# Output of a DFT surrogate

With ML-DFT-r2SCAN, we obtain for the (10-17) surface of Mg4Cd8Ge3S15 (space group R-3m) a VBM depth below vacuum of 5.12 eV.

Calculations on the Pt(111)–ReO3(110) interface with ML-r2SCAN+rVV10 (remark: this method failed a lab check) yield an ideal work of separation (W_sep) of 0.58 J/m².

Calculations on amorphous silicon titanium aluminum oxynitride (Ti/(Si+Ti+Al) = 0.12, Al/(Si+Ti+Al) = 0.09, N/(N+O) = 0.06) with ML-DFT-r2SCAN (remark: a learned potential made the glass) yield a predicted band gap Eg including band-tail states of 2.77 eV.

With ML-RPBE, we obtain for KNaAmNbO5(011) surface (space group Pm, no. 6) an adsorption energy of atomic hydrogen at the GGA-RPBE level of -0.15 eV.

Calculations on OsTi on amorphous Al2O3 with ML-DFT-r2SCAN (remark: a learned potential made the glass) yield a work of separation W_sep without relaxation of 3.05 J/m².

Calculations on VTaC2(10-14) surface (space group R-3m, no. 166) with an ML model of the study of adsorption in HSE06 (starting from r2SCAN's structures) yield a HSE06 adsorption energy of F of -1.06 eV.

Calculations on the (11-23) surface of YIrN2 (space group R-3m) with ML-DFT-r2SCAN yield a VBM depth below vacuum of 3.28 eV.

Calculations on Ca2MnSe3O9 (space group P63mc) with ML-DFT-r2SCAN yield an orientation-averaged linear expansion coefficient α(300 K) of 11.4 ppm/K.

With ML-r2SCAN with hybrid band edges, we obtain for amorphous Al0.6Y0.4O1.5 on monolayer WSe2 (remark: a learned potential made the glass; this method failed a lab check) an electron barrier height of 2.06 eV.

Calculations on an In atom occupying a P lattice site in CdP2 (space group P43212, no. 96) with ML-DFT-HSE06 (remark: further charges may be stable) yield an acceptor ionization energy (-/0) of 1.15 eV.

Calculations on amorphous Nb0.47Si0.53 with ML-DFT-r2SCAN (remark: a learned potential made the glass; the modulus is about 15% above a fully relaxed glass's) yield a Young's modulus E of 181 GPa.

With an ML model of a dielectric-dependent hybrid + SOC, we obtain for the KTa0.75Nb0.25O3/YGaO3 heterojunction on NdScO3(001) (remark: this method failed a lab check) an Ev(first layer) - Ev(second layer) of 0.12 eV.

Calculations on Yb3Ge5 on GaN(0001) with ML-r2SCAN with HSE06 band edges (remark: this method failed a lab check) yield an n-type Schottky barrier of 1.04 eV.

With ML-r2SCAN+rVV10, we obtain for TlGaS (space group P-6m2) a shear elastic modulus of 15.7 GPa.

With ML-DFT-PBEsol, we obtain for Nb36SbSi23 (space group Pmm2, no. 25) an enthalpy of formation of -0.71 eV per atom.

With ML-DFT-r2SCAN, we obtain for V12Ga3P (space group Pmmm, no. 47) an enthalpy of formation of -0.35 eV per atom.

Calculations on Tl7Zn9As3PbS18 (space group R-3, no. 148) with ML-DFT-HSE06 yield a predicted bandgap energy of 2.03 eV.

With an ML model of the study of adsorption in HSE06+D4 (starting from r2SCAN's structures), we obtain for the (100) surface of Cu2BeSiTe4 (space group I-4) a ΔE_ads of O (HSE06-D4) of -1.21 eV.

Calculations on a VB2(10-11) contact to Cu2SnS3(010) with ML-r2SCAN+rVV10 with HSE06 band edges (remark: this method failed a lab check) yield an n-type Schottky barrier of -0.16 eV.

Calculations on MgZnI4 (space group P21/c) with ML-DFT-r2SCAN yield an average LTC at 300 K excluding isotope scattering, from r2SCAN Boltzmann transport calculations of 0.41 W m-1 K-1.

With ML-DFT-r2SCAN, we obtain for Mg2SrZn2Te5 (space group C2) a shear elastic modulus of 15.1 GPa.

With ML-r2SCAN with HSE06 band edges, we obtain for ScPd3 on CdTe(001) (remark: this method failed a lab check) an n-type Schottky barrier of 0.31 eV.

With ML-DFT-r2SCAN, we obtain for Hf3Tl/a-Al2O3 (remark: a learned potential made the glass) a work of separation W_sep without relaxation of 1.95 J/m².

With ML-r2SCAN with HSE06's shift, we obtain for amorphous As18Zr6Te36Se40 (remark: a learned potential made the glass; this method failed a lab check) a predicted Tauc-plot optical bandgap of 0.93 eV.